Estimates, from a fitted model

Columns: ML-estimated band gap [electron volts]; ML-estimated Youngs modulus [GPa]; ML-estimated volume per atom [Å³]
Sr2VO3(AsO4) | 3.4 84 14.58
NdP₀.₅As₀.₅S₄ | 2.7 49.6 23.7
La₀.₅Lu₀.₅Cl₃ | 6.7 41.1 25.9
Ho₂.₈₂Dy₀.₁₈TaO₇ | 4.4 210 13.14
Ba2.98Sr0.02P4 | 0.9 54 29.8
Tb₃HoH₄Se₄ | 1.8 128 17.00
Mg₅Ho₂Te₈ | 1.8 56 29.4
GaCrO₄ | 1.8 108 12.40
K₉GdTe₆ | 2.3 20.5 41.5
Pb₀.₆₅Sn₀.₃₅S | 0.76 64 25.5
K₂Y₃AgS₆ (No. 15) | 2.8 69 24.4
Zr₀.₃₅Cd₀.₆₅O₂ | 3.8 135 12.41
K₂Pr₂Cu₂WO₈ | 2.3 107 14.78
Mg0.8Zr0.2O | 4.6 279 10.07
CsGeSbS₄ | 2.5 25.1 28.8
BiOBr0.96I0.04 | 2.5 55 21.1
KLa₂Li₃Te₅ | 1.9 40.1 31.2
Pr₂Ge₂O₇ | 4.7 140 13.55
LaMoN₃ | 1.1 190 12.87
Cd2GeSe4 | 1.8 45.0 26.4
AgBTe₂ | 2.1 57 23.7
Ba₀.₁₆SnPb₁.₈₄SbO₆.₅ | 3.1 123 14.27
CuZn₂Ga₀.₉In₀.₁Te₄ | 1.5 62 27.5
Al3Ge5F19 | 6.0 40.9 14.49